Estimated by a model fitted to DFT

When C2/m Sr2Ru3O10(100) on Pnma Cr3C2(001) is calculated with estimated r2SCAN+rVV10, the work of separation is 3.18 J/m².
We ran estimated r2SCAN+rVV10 on Pb2ZrTiO6(110) [perovskite (100)] deposited on MgGeAs2(100) and found that its work of separation is 1.41 J/m².